Machine-learning estimates for real and hypothetical materials.

CuGa2AsS2 (space group I-4m2) / ML-r²SCAN+rVV10 / average linear thermal expansion coefficient at room temperature: 8.0 ×10⁻⁶ K⁻¹
NiGeS3 (space group C2/m), S vacancy, in the growth that favours it most / ML-r²SCAN+rVV10 with HSE06 band edges (remark: further charges may be stable) / defect formation enthalpy with the Fermi energy at midgap: 1.40 eV
Cr3Se3Rh2 (space group Immm) / ML-r2SCAN / E_f: -0.46 eV atom⁻¹
Pm-3m MgPd(110)/P-6m2 GaSe(0001) / ML-r²SCAN+rVV10 with HSE06 band edges (remark: this method failed a lab check) / electron Schottky barrier: 0.31 eV